Calculated results with some random noise added

[approximate DFT-HSE06] theta-aluminium oxide, vacancy-H pair (V(Al)–H(i)) (remark: v_Al–H_i(-4) may not be converged): (4−/2−) defect level above the top of the valence band = 6.15 eV